# Predictions of a model fitted to DFT for possibly hypothetical materials

Calculations on Hf₃Zr₃NiSb₂ (#189) with ML-DFT-r2SCAN yield a worst-axis ρ_0λ of 63 ×10⁻¹⁶ Ω m².

Calculations on Ga₁₀Co₄S₃ (#98) with ML-DFT-r2SCAN yield a worst-axis ρ_0λ of 150 ×10⁻¹⁶ Ω m².

With ML-DFT-r2SCAN, we obtain for Nd4MgTi3Pd4 (P2/m) a worst-axis ρ_0λ of 40 ×10⁻¹⁶ Ω m².

With ML-r2SCAN+rVV10, we obtain for La₃Bi₅Pd₂Rh₂ (#12) a worst-axis ρ_0λ of 46 ×10⁻¹⁶ Ω m².

Calculations on ScZn₂Au₄Ga (#166) with ML-DFT-r2SCAN yield a worst-axis ρ_0λ of 13 ×10⁻¹⁶ Ω m².

With ML-DFT-r2SCAN, we obtain for Sr2Pd6Mg (C2/m) a worst-axis ρ_0λ of 31 ×10⁻¹⁶ Ω m².

With ML-DFT-r2SCAN, we obtain for NbGaZn (#194) a worst-axis ρ_0λ of 37 ×10⁻¹⁶ Ω m².

With ML-DFT-r2SCAN, we obtain for Pr₂Nb₃Si₄ (#14) a worst-axis ρ_0λ of 34 ×10⁻¹⁶ Ω m².

With ML-DFT-r2SCAN, we obtain for Sr₆CeSi₁₇Sn₁₅ (#69) a worst-axis ρ_0λ of 91 ×10⁻¹⁶ Ω m².

With ML-DFT-r2SCAN, we obtain for PaIr₂Sn (#194) a worst-axis ρ_0λ of 29 ×10⁻¹⁶ Ω m².

With ML-DFT-r2SCAN, we obtain for Y₂Ru₃Mg₅ (#72) a worst-axis ρ_0λ of 35 ×10⁻¹⁶ Ω m².

With ML-DFT-r2SCAN, we obtain for Mo₂AlSi₃ (#99) a worst-axis ρ_0λ of 35 ×10⁻¹⁶ Ω m².